Estimated by a model fitted to DFT

bulk 2H-WS2, diffusion of interstitial Sb, 1- charge state by ML-estimated r²SCAN → migration barrier 1.1 eV
3C-SiC, diffusion of interstitial Ta, 3+ charge state by ML-predicted HSE → migration barrier 2.13 eV